Estimated by a model fitted to DFT

Q: What does ML-HSE06 hybrid DFT give for a B–Li defect pair (B(In)–Li(i)) in bixbyite In2O3 [Ia-3]?
A: The association energy for (B(In)-Li(i))^+2 formed from B(In)^+1 + Li(i)^+1 (positive means attraction) is 0.34 eV.

Task: estimate the ML-predicted HSE06 hybrid DFT result for P on Ga's site next to P on Ga's site in wurtzite GaN [P63mc] (remark: shallow levels aren't counted).
Answer: E(+2/0) - E_VBM 3.05 eV

Q: What does surrogate r2SCAN meta-GGA give for Se migration by the vacancy mechanism in BeO [P63mc] (wurtzite, on O's site, paired with a vacancy of O, charge +2)?
A: The migration barrier is 3.05 eV.

Q: What does ML-predicted HSE06 hybrid DFT give for a S–Zn defect pair (S(O)–Zn(Al)) in alpha-Al2O3?
A: The association energy for (S(O)-Zn(Al))^-1 formed from S(O)^0 + Zn(Al)^-1 (positive means attraction) is 0.35 eV.

Task: estimate the ML-predicted HSE06 hybrid DFT result for a vacancy–Fe defect pair (V(Te)–Fe(i)) in cubic CdTe.
Answer: association energy for (V(Te)-Fe(i))^+3 formed from V(Te)^+2 + Fe(i)^+1 (positive means attraction) -0.37 eV

Q: What does surrogate HSE06 hybrid DFT give for a Lu–O defect pair (Lu(Si)–O(C)) in 4H-SiC [P6_3mc]?
A: The association energy for (Lu(Si)-O(C))^0 formed from Lu(Si)^-1 + O(C)^+1 (positive means attraction) is 2.28 eV.

Q: What does ML-estimated HSE06 hybrid DFT give for a Mo–Ga defect pair (Mo(Ga)–Ga(i)) in monoclinic Ga2O3 (remark: shallow levels aren't counted)?
A: The E(+3/+2) - E_VBM is 3.36 eV.

Q: What does ML-r2SCAN meta-GGA give for Mn diffusing interstitially in monoclinic HfO2 (neutral)?
A: The migration barrier is 2.64 eV.